Formula	Space group	Method	Remark	Result
MgCdSe2	Pmn21	ML-r2SCAN+rVV10 and r2SCAN	-	largest electromechanical coupling k_t² 1.75 %
Ca7ScZnAs3Pt20	I-4m2	ML-r²SCAN	-	imaginary part of the interband dielectric function at 1.5 eV 28.1
TiNi3P4Pt20	P4/mmm, #123	ML-r²SCAN	-	cohesive energy per atom 5.57 eV per atom
lanthanum europium arsenide (LaEu3As3)	R-3, #148	ML-r2SCAN+rVV10	-	mean phonon frequency 108 1/cm
Cr3In4Ga5Ni6Rh9	P3m1, #156	ML-r²SCAN	-	spectral reflectance R(λ) at 550 nm 55.4 %
intermetallic SrGaAg	Cmcm, #63	ML-r²SCAN	probably metallic, and in good metals electrons carry most of the heat	minimum lattice thermal conductivity 0.478 W m⁻¹ K⁻¹
intermetallic Sc3Y2	C2/c, #15	ML-r²SCAN	-	solar absorptivity of the opaque material 45.4 %
hafnium niobium telluride (Hf2NbTe2)	I4/mmm, #139	ML-r2SCAN+rVV10	-	imaginary part of the interband dielectric function at 2 eV 11.1
SbBiP2S6	P2_1, #4	ML-r2SCAN shifted to the HSE06 gap	-	direct contribution to the absorption coefficient at 589 nm 0.0 per μm
titanium zinc silicide (TiZn2Si2)	Cmcm, #63	ML-r²SCAN	-	solar absorptivity of the opaque material 41.0 %
ordered K1.5Na1.5Al2H9	P6_3/mmc, #194	ML-r2SCAN with spin–orbit coupling	-	valence-band spin-splitting energy 0.00 meV
LaAu2Zn4Si	P4/nmm	ML-r²SCAN	-	resistivity–mean free path product along the best axis 13.4 ×10⁻¹⁶ Ω m²
intermetallic Sc3TiIr4	P4/mmm, #123	ML-r²SCAN	-	visible transmittance T_vis at a film thickness of 10 nm 28.5 %
intermetallic Ba4Al4Ni7Ir	R32, #155	ML-r²SCAN	-	imaginary part of the interband dielectric function at 1.5 eV 20.3
intermetallic OsZn2	P6_3/mmc, #194	ML-r²SCAN	-	Poisson's ratio 0.314
ScIn6Ga2SiNi2	R3, #146	ML-r²SCAN	-	spectral reflectance R(λ) at 650 nm 67.6 %
AgTe2GeSe4	I222, #23	ML-r2SCAN+rVV10	-	absorption cross section per unit volume of a small sphere in water from 700 to 1350 nm 5.77 μm²/μm³
intermetallic Ca8CuPdAu6	R-3m, #166	ML-r²SCAN	-	absorption cross section per unit volume of a small sphere in water from 700 to 1350 nm 7.75 μm²/μm³
LaCuSeS	R-3m	ML-r2SCAN+rVV10 shifted to the HSE06 gap	-	photon energy hν at the 10 per micron onset of direct absorption 2.91 eV
ordered Ag3Al0.25In0.75	P6_3/m, #176	ML-r²SCAN	-	imaginary part of the interband dielectric function at 1 eV 18.5
CsAuSb	Pmma	ML-r2SCAN+rVV10 and r2SCAN	-	total IR intensity 130 km/mol
La3Al2Zn	Pnma	ML-r²SCAN	-	E 61 GPa
Cd2Ga3Cu4Ag3S12	I-42m, #121	ML-r²SCAN	-	spectral reflectance R(λ) at 550 nm 13.2 %
intermetallic Ti3VTa8	R-3m, #166	ML-r2SCAN+rVV10	-	rms electron group velocity at EF 2.21 ×10⁵ m/s